Surrogate-model predictions

HfO2 (space group No. 29), complex of vanadium in an interstitial position and a Ni-for-Hf substitution by ML-estimated DFT-HSE06 → binding energy (Ni_Hf (q = -3) + vanadium_i (q = -2) ⇌ (Ni_Hf-vanadium_i) (q = -5), positive if bound) 0.21 eV
alpha-Al2O3 (space group No. 167), C_i-O_Al associate by ML-DFT-HSE06 → binding energy (O_Al (q = -1) + C_i (q = +1) ⇌ (O_Al-C_i) (q = 0), positive if bound) 4.87 eV